The following values are all machine-learning estimates of the named functional's results, rather than calculations or measurements. Some random noise has been added.

The table lists the estimated r2SCAN+rVV10 relaxed interfacial work of separation for zinc (0001) on B-terminated ditungsten boride (001) (CuAl2 structure) with an amount of fluorine equivalent to 0.13 ML between them (remark: this method has passed no lab check, and failed one on pairs that react) as about 1.7 J/m2.
Property: relaxed work of separation (impurity left on the energetically preferred surface); system: cadmium (0001) bonded to B-terminated aluminum diboride (0001) (aluminium diboride structure) with zirconium at a coverage of 0.71 ML in between (remark: not checked against measurements); estimated DFT-r2SCAN value: 2.35 J/m2.
The estimated DFT-r2SCAN result for the interfacial work of separation (both surfaces relaxed, impurity retained by the one that binds it more strongly) of platinum (111) on gallium oxide (100) (β-gallia structure) with 1/3 ML of nitrogen trapped beneath the film (remark: not checked against measurements) is about 0.02 J/m2.
For the nickel monoaluminide (110)/VSi-terminated trivanadium silicide (001) (A15 structure) stack with fluorine impurities at 3.8e14 cm⁻² between the layers (remark: this method has passed no lab check, and failed one on pairs that react), estimated r2SCAN+rVV10 gives the interfacial work of separation (both surfaces relaxed, impurity retained by the one that binds it more strongly) as 1.80 J/m2.
Based on estimated r2SCAN+rVV10, the relaxed adhesion energy (work per area to split the interface, minimized over which surface keeps the impurity) for the interface between aluminum (111) and B-terminated hafnium diboride (0001) (aluminium diboride structure) containing sulfur impurities at 1.2e15 cm⁻² (remark: this method has passed no lab check, and failed one on pairs that react) is estimated at 1.5 J/m2.
Method: estimated DFT-r2SCAN; property: work of adhesion (energy per area to part the interface into relaxed surfaces, leaving the impurity where the energy is lower); structure: sodium (110) in contact with scandium oxide (110) (bixbyite structure) across an interface containing 1.1e15 fluorine atoms per square centimetre (remark: not checked against measurements); value: 1.2 J/m2.
The estimated r2SCAN+rVV10 interfacial work of separation for the interface between CuZn (110) and cobalt monosilicide (110) (FeSi structure) containing 9.2 atoms/nm² of fluorine (remark: this method has passed no lab check, and failed one on pairs that react) is 0.6 J/m2.
The relaxed separation energy per unit area obtained with estimated r2SCAN+rVV10 for calcium (111) on Ti-terminated Ti2AlC (0001) (211 MAX structure) with 13.5 sulfur atoms per square nanometre trapped beneath the film (remark: this method has passed no lab check, and failed one on pairs that react) is about 3.00 J/m2.
If you need the relaxed separation energy per unit area for platinum (001) in contact with indium oxide (0001) (corundum structure) across an interface containing 1/4 ML of aluminum (remark: not checked against measurements), estimated DFT-r2SCAN gives 2.68 J/m2.
With estimated r2SCAN+rVV10, the relaxed work of separation for the nickel monoaluminide (110)/VSi-terminated trivanadium silicide (001) (A15 structure) interface with 3.1 fluorine atoms per square nanometre (remark: this method has passed no lab check, and failed one on pairs that react) is 2.26 J/m2.
Method: estimated DFT-r2SCAN; property: relaxed adhesion energy (work per area to split the interface, minimized over which surface keeps the impurity); structure: nickel monoaluminide (110) bonded to molybdenum monocarbide (10-10) (tungsten carbide structure) with nitrogen at a dose of 9.5e14 cm^-2 in between (remark: not checked against measurements); value: 2.2 J/m2.
Entry for a layer of iridium (111) on a substrate of molybdenum diboride (10-14) (rhombohedral molybdenum diboride structure) with chromium at an areal density of 5.7 nm^-2 sandwiched between them (remark: not checked against measurements): estimated DFT-r2SCAN relaxed adhesion energy (work per area to split the interface, minimized over which surface keeps the impurity) = 4.0 J/m2.
For the interface between platinum (111) and zirconia (001) (baddeleyite structure) containing 1/2 ML of aluminum (remark: not checked against measurements), the relaxed work of separation at the estimated DFT-r2SCAN level of theory is 1.61 J/m2.
The estimated DFT-r2SCAN data give the work of separation (relaxed separated slabs minus the joined interface, per unit area, with the impurity on its preferred side) for bismuth (0001) on zinc oxide (10-10) (wurtzite structure) with an amount of chlorine equivalent to 0.86 ML trapped beneath the film (remark: not checked against measurements) as 0.4 J/m2.
For the work of separation after relaxation of cobalt monosilicide (001) (FeSi structure) coated with titanium nitride (001), with a sheet density of 3.9e14 oxygen atoms per cm² at the boundary (remark: not checked against measurements), estimated DFT-r2SCAN yields 1.17 J/m2.
Note on bismuth (0001) on silica (110) (rutile structure) with titanium at a dose of 4.0e14 cm^-2 trapped beneath the film (remark: not checked against measurements): relaxed interfacial work of separation with estimated DFT-r2SCAN is 0.56 J/m2.
As for copper (001) deposited over titanium at a coverage of 0.17 ML on B-terminated titanium diboride (0001) (aluminium diboride structure) (remark: this method has passed no lab check, and failed one on pairs that react), the interfacial work of separation with estimated r2SCAN+rVV10 comes out at about 4.1 J/m2.
